Predictions of a model fitted to DFT for known or invented materials (not simulated directly).

When Pm-3m Ca3SnO(100) on P2/c InTaO4(010) is calculated with ML-r2SCAN+rVV10 with HSE06 band edges, the Ev(film) - Ev(substrate) is 4.95 eV.

We ran ML-r2SCAN+rVV10 on zinc-blende ZnTe(100) deposited on orthorhombic GeSe(001) (remark: this method failed a lab check) and found that its interface separation energy is 0.38 J m-2.

When LaIr2SnAs (lanthanum iridium tin arsenide) (P4/nmm) is calculated with ML-r²SCAN, the predicted E_gap is 0.00 eV.

When a Pb(111)/LiF(001) stack is calculated with ML-r2SCAN+rVV10 with HSE06 band edges, the n-type SBH is 6.00 eV.

When the O-terminated diamond(100)/AuCu3 interface is calculated with ML-r2SCAN with HSE06 band edges (remark: this method failed a lab check), the n-type SBH is 3.14 eV.

We ran ML-r²SCAN on TlCuZn14S16 (thallium copper zinc sulfide) (Cm) and found that its mh* is 1.49 m₀.

When I8Hg3Sn4ReTe16 (P1) is calculated with ML-HSE, the predicted E_gap is 0.97 eV.

We ran ML-r²SCAN on Cs3KCr2O8 (P-3m1) and found that its static dielectric constant is 7.9.

When La6Cd3I5 (lanthanum cadmium iodide) (C2/m) is calculated with ML-r2SCAN+rVV10, the E_form is -1.05 eV/atom.

When non-crystalline aluminum lanthanum silicon oxide (La/(Al+La+Si) = 0.22, Si/(Al+La+Si) = 0.07) is calculated with ML-r²SCAN (remark: a learned potential made the glass), the total dielectric constant (electronic + ionic) is 11.8.

We ran ML-HSE on the (001) facet of HfSe3 (hafnium selenide) (P2_1/m) (from the bulk band edges) and found that its ionization energy is 5.78 eV.

When the (010) facet of HgMoOF4 (Pbcm) (from the bulk band edges) is calculated with ML-r2SCAN+U, the ionization energy is 6.65 eV.

When Ca2Tl2InNiH6 (Pccm) is calculated with ML-r²SCAN, the predicted E_gap is 0.00 eV.

We ran ML-r2SCAN+rVV10 on non-crystalline Si:H (22 at.% H, 1.901 g/cc) (remark: a learned potential made the glass) and found that its Young's modulus E is 69 GPa.

When Tm2Tc3Ge (thulium technetium germanide) (P6_3/mmc) is calculated with ML-r²SCAN, the compression modulus is 165 GPa.

When InF3 (indium fluoride) (Fd-3m) is calculated with ML-r²SCAN (remark: without LO-TO splitting), the maximum zone-center phonon frequency (no LO-TO splitting) is 585 cm^-1.